Predictions of a model fitted to DFT for real and hypothetical materials

[ML-r²SCAN+rVV10] hexagonal Cd(0001) on top of orthorhombic ScAlO3(001) (remark: this method failed a lab check): work of separation (WoS) = 0.63 J/m2
[ML-r²SCAN+rVV10] Pbam PbZrO3(001) on C2/c LaNbO4(22-1) (remark: this method failed a lab check): work of separation (WoS) = 1.58 J/m2
[ML-r²SCAN+rVV10] Imm2 Cu2SnTe3(010) on R-3c LaAlO3(11-20) (remark: this method failed a lab check): work of separation (WoS) = 0.52 J/m2
[ML-r²SCAN+rVV10] cubic BAs(110) on top of wurtz-stannite Cu2CdSiS4(110) (remark: this method failed a lab check): work of separation (WoS) = 0.58 J/m2
[ML-r²SCAN+rVV10] trigonal Sb2Te(0001) on top of tetragonal HgCdTe2(112) [zincblende (110)] (remark: this method failed a lab check): work of separation (WoS) = 0.29 J/m2
[ML-r²SCAN+rVV10] tetragonal AgAlS2(101) on top of tetragonal Cs2HgO2(110) (remark: this method failed a lab check): work of separation (WoS) = 0.80 J/m2
[ML-r²SCAN+rVV10] I4/mmm Ba2HfS4(001) on P41212 SiO2(001) (remark: this method failed a lab check): work of separation (WoS) = 1.51 J/m2
[ML-r²SCAN+rVV10] I41md TaP(001) on P63mc WP(10-10) (remark: this method failed a lab check): work of separation (WoS) = 4.36 J/m2
[ML-r²SCAN+rVV10] hexagonal Ti(10-10) on top of cubic SrO(100) (remark: this method failed a lab check): work of separation (WoS) = 1.55 J/m2
[ML-r²SCAN+rVV10] B2 HoMg(110) on top of delafossite PtCoO2(01-12) (remark: this method failed a lab check): work of separation (WoS) = 3.68 J/m2
[ML-r²SCAN+rVV10] P-3m1 SrMg2As2(0001) on Pnma GeS(100) (remark: this method failed a lab check): work of separation (WoS) = 0.61 J/m2
[ML-r²SCAN+rVV10] trigonal Ta2C(10-10) on top of cubic ScN(100) (remark: this method failed a lab check): work of separation (WoS) = 2.91 J/m2